# Values estimated by a neural network

compound  symmetry  theory  spin polarization of the current [%]
orthorhombic IrCoNi₁₄  No. 38  ML-r2SCAN  47
tetragonal Mg₂Ni₄GaAl  No. 123  ML-r2SCAN  34
NiPdP  Pnma  ML-r2SCAN  18
cubic FeRh₁₂As₆  No. 204  ML-r2SCAN  21
trigonal Sr₃Fe₂NbSi₉  No. 164  ML-r2SCAN+U  4
monoclinic Ni₂Rh₅In₂  No. 12  ML-r2SCAN  33
orthorhombic Fe₄Ir₃Pt  No. 51  ML-r2SCAN  29
trigonal Gd₅Y₄Cd₆Au₂  No. 156  ML-r2SCAN  -13
tetragonal Hf₃PdRu₂  No. 123  ML-r2SCAN  9
orthorhombic Ca₂NiSi  No. 38  ML-r2SCAN  5
hexagonal Ti₂FeCoNi₄  No. 174  ML-r2SCAN  1
orthorhombic Cu₅Cl  No. 65  ML-r2SCAN  16
tetragonal CaVIn₈Ir₄Pd₄  No. 123  ML-r2SCAN  -4
tetragonal CrFe₂Pd  No. 123  ML-r2SCAN  -24
orthorhombic La₄Y₂Mn₉Si₃  No. 25  ML-r2SCAN  6
Ni2Pt5Au5  P4/m  ML-r2SCAN  40
hexagonal Al₂Ni₁₅SnW₂  No. 191  ML-r2SCAN  15
trigonal VMoAlC  No. 164  ML-r2SCAN  -4
tetragonal Mg₃Tl₃VPd₇  No. 123  ML-r2SCAN  -8
cubic CrMnCoAl  No. 216  ML-r2SCAN  97
orthorhombic Sc₆Mn₁₆NiPdPt  No. 59  ML-r2SCAN  12
monoclinic Y₂CuSi  No. 11  ML-r2SCAN  29
tetragonal Ti₄Co₅IrPd  No. 123  ML-r2SCAN  29
cubic HfZrCrCo  No. 216  ML-r2SCAN  -23